Surrogate-model predictions

crystal & space group & system & functional & remark & result \\
\hline
zinc-blende GaAs & - & complex of Zn occupying one Ga site and Ti substituting for Ga at nearest-neighbour separation & surrogate HSE06 & shallow levels aren't counted & 0/-1 charge-state transition energy above the VBM 0.97 eV \\
cubic In2O3 & - & first-neighbour pair formed by interstitial O and an interstitial F atom & ML-HSE06 & shallow levels aren't counted & transition level above valence band (0/-1) 1.52 eV \\
SiGe, ordered as zinc blende (the real alloy is random) & - & Sn on Si's site next to a vacancy of Ge & ML-estimated HSE06 & shallow levels aren't counted & -1/-2 thermodynamic level (from VBM) 0.71 eV \\
α-Al2O3 & - & nearest-neighbor pair of a Cu atom at an interstitial site and a Si_Al substitution & ML-predicted HSE06 & shallow levels aren't counted & ε(+2/0) above the valence band maximum 5.88 eV \\
silicon & - & Bi substituting for Si next to interstitial K & ML-HSE06 & shallow levels aren't counted & transition level for +2/0 relative to the VBM 0.91 eV \\
monoclinic HfO2 & P21/c & B_Hf-Ba_Hf complex & estimated HSE06 & shallow levels aren't counted & -1/-3 ionization level above the VBM 2.29 eV \\
fluorite CeO2 & - & Lu on Ce's site next to Y on Ce's site & ML-HSE06 & shallow levels aren't counted & ε(0/-2) referenced to the valence band edge 1.05 eV \\
bixbyite Y2O3 & - & As on O's site next to Li on Y's site & estimated HSE06 & shallow levels aren't counted & thermodynamic +3/+1 level above the valence band 1.86 eV \\
cuprite (Cu2O) & - & extra C atom between lattice sites next to an extra Na atom between lattice sites & ML-HSE06 & shallow levels aren't counted & 0/-1 level relative to the VBM 1.2 eV \\
α-quartz SiO2 & - & Be replacing a Si atom paired with substitutional Ga on the Si sublattice & ML-predicted HSE06 & shallow levels aren't counted & ε(-2/-3) referenced to the valence band edge 4.79 eV \\
2H-MoS2 & - & As_S-Mg_Mo pair & ML-estimated HSE06 & shallow levels aren't counted & -1/-2 level relative to the VBM 1.01 eV \\
beta-Ga2O3 & C2/m & La at a Ga site next to a Ni interstitial & surrogate HSE06 & shallow levels aren't counted & ε(+2/+1) referenced to the valence band edge 2.52 eV \\